ML estimates for known or invented materials.

[ML-DFT-HSE06] Ga3Cu3Te4S2 [C2, monoclinic]: estimated energy gap = 1.47 eV
[ML-DFT-HSE06] W4Fe2TiLi4O16 [P-1, triclinic]: estimated energy gap = 1.30 eV